crystal; space group; functional; unscreened plasma frequency [eV]
YBiO; I4/mmm; ML-r2SCAN meta-GGA; 5.83
ZrNiSi2; Immm; ML-r2SCAN meta-GGA; 2.62